formula; space group; method; remark; result
Sc2MgHf; Pmm2; ML-r²SCAN+rVV10; -; predicted band gap 0.00 eV
Co(0001)/orthorhombic perovskite-structured LaInO3(001) interface; -; ML-r²SCAN+rVV10; this method failed a lab check; work of separation 1.84 J/m²